Machine-learning estimates, not calculations

Hf0.5Zr0.5O2 in hafnia's polar orthorhombic form, with Hf and Zr in alternate (001) planes, one C atom in place of a host O atom in the first coordination shell of the In_Zr substitutional defect | surrogate HSE06 | pair binding energy at total charge +3: 1.31 eV
α-Al2O3, single Cr interstitial directly beside Nb substituting for Al | surrogate HSE06 | binding energy (positive if they attract) (Nb_Al(-1) + Cr_i(-1) → Nb_Al–Cr_i(-2)): 1.64 eV
4H-SiC, vanadium interstitial defect complexed with substitutional Sn on the Si site | ML-HSE | pair binding energy for neutral pair from neutral constituents (energy released on pairing): 0.21 eV
germanium, B_Ge-Sb_Ge pair | surrogate HSE06 | fixed-charge binding energy for B_Ge(-1) + Sb_Ge(+1) → B_Ge–Sb_Ge(0): 0.34 eV
baddeleyite-type HfO2, scandium substituting for hafnium paired with substitutional silicon on the hafnium sublattice | ML-HSE06 | neutral binding energy: 0.68 eV
wurtzite AlN (P63mc), iron on the aluminum site paired with a Ta_Al substitution | ML-HSE06 | binding energy (positive if they attract) (Fe_Al(-1) + Ta_Al(+2) → Fe_Al–Ta_Al(+1)): 1.45 eV
wurtzite GaN, Mn on the Ga sublattice next to the Ge-on-Ga substitution | ML-predicted HSE06 | stabilization energy of the pair in Ge_Ga(+1) + Mn_Ga(0) → Ge_Ga–Mn_Ga(+1): 0.09 eV
InGaZnO4 (P2/m), Cr atom at an interstitial site beside a Sn_Ga substitution, an ordered alloy | surrogate HSE06 | binding energy at E_F = the conduction band's bottom: 0.12 eV